These calculated values have been blurred a little, so none is exact

{"formula": "wurtzite AlN", "sg": "P63mc", "case": "Hf on Al's site next to Sc on Al's site", "xc": "approximate HSE06", "donor ionization energy (+1/0) [eV]": 1.11}
{"formula": "ordered zinc-blende GaInAs2", "case": "diffusion of interstitial carbon, 2+ charge state", "xc": "approximate HSE06", "E_mig within the (0 0 1) plane [eV]": 0.84}